Formula & Method & Remark & Interfacial work of separation [J m-2] \\
\hline
Ga(010)/ilmenite-structured MgTiO$_{3}$(0001) interface & ML-r2SCAN+rVV10 & this method failed a lab check & 0.64 \\